Estimates for ideal, clean interfaces

{"compound": "tetragonal Mo3B2(201)/monoclinic TiS3(001)", "method": "estimated r2SCAN+rVV10", "remark": "this method failed a lab check: work of separation", "work of separation [J/m²]": 1.94}
{"compound": "orthorhombic Cr3C2(001)/cubic V3Sn(100)", "method": "estimated r2SCAN+rVV10", "work of separation [J/m²]": 4.61}
{"compound": "tetragonal Ca4As2O(001)/cubic YPtSb(110)", "method": "estimated r2SCAN+rVV10", "work of separation [J/m²]": 1.06}
{"compound": "Ta-terminated TaN(0001) (tungsten carbide type) covered by CuPd(110)", "method": "estimated r2SCAN+rVV10", "remark": "this method has passed no lab check, and failed one on pairs that react", "work of separation [J/m²]": 5}
{"compound": "cubic Co(111)/monoclinic Pt3Si(11-1)", "method": "estimated r2SCAN+rVV10", "work of separation [J/m²]": 3.92}
{"compound": "cubic LaCd(100)/cubic LaTe(100)", "method": "estimated r2SCAN+rVV10", "work of separation [J/m²]": 1.15}
{"compound": "hexagonal Hf5Al3N(0001)/cubic NiAl(110)", "method": "estimated r2SCAN+rVV10", "work of separation [J/m²]": 3.35}
{"compound": "tetragonal Ti4O5(001)/cubic RuSi(100)", "method": "estimated r2SCAN+rVV10", "remark": "this method failed a lab check: work of separation", "work of separation [J/m²]": 2.92}
{"compound": "In2O3(01−12) (corundum type) covered by Na(110)", "method": "estimated r2SCAN+rVV10", "remark": "this method failed a lab check: a work of adhesion's change between two substrates", "work of separation [J/m²]": 1.32}
{"compound": "TiN(001) on B-ended ScB2(11−21) (aluminium diboride structure)", "method": "estimated r2SCAN+rVV10", "remark": "this method has passed no lab check, and failed one on pairs that react", "work of separation [J/m²]": 2.02}
{"compound": "orthorhombic ScSi(010)/cubic Rb2PbCl6(111)", "method": "estimated r2SCAN+rVV10", "remark": "this method failed a lab check: work of separation", "work of separation [J/m²]": 2.48}
{"compound": "Cmcm Fe3Al2Si4(010) on P-3m1 PtSe2(0001)", "method": "estimated r2SCAN+rVV10", "work of separation [J/m²]": 1.3}
{"compound": "monoclinic Cu2GeSe3(010)/cubic LiZnP(110)", "method": "estimated r2SCAN+rVV10", "work of separation [J/m²]": 1.4}
{"compound": "I4/mmm MoSi2(110) on Cmmm BiTi8O7(010)", "method": "estimated r2SCAN+rVV10", "work of separation [J/m²]": 2.15}
{"compound": "orthorhombic NiGe(101)/rhombohedral CdCl2(0001)", "method": "estimated r2SCAN+rVV10", "remark": "this method failed a lab check: work of separation", "work of separation [J/m²]": 0.24}
{"compound": "Im-3m V(100) on Ia-3 Dy2O3(110)", "method": "estimated r2SCAN+rVV10", "remark": "this method failed a lab check: work of separation", "work of separation [J/m²]": 2.19}